Estimates, from a fitted model

# ML-estimated maximum zone-centre phonon frequency [cm^-1]; ML-estimated atomic volume Ω [Å³]
Br₂Ca₃MoO₅: 893, 18.3
BrHgPdS: 385, 24
La3Ga3Bi2O12: 750, 14.5
Ga₂N₄Sr₃: 640, 16.0
Cs₂LiMnN₆O₆: 1722, 15.6
ClHgTe₂: 224, 31